Estimates, from a fitted model

Table. ML-estimated bandgap [eV].
KVGe3O9 is 3.3
Li2Sb4Te5S2 is 0.67
DyCl0.3I0.7O is 4.7
PdRb₂Se₁₀ is 1.5
Pd₃S₈V₂ is 1.3
EuLiTeS4 is 1.4
Cs₀.₉₆Rb₀.₀₄SnI₃ is 1.3
Na₂S₃Ti is 1.8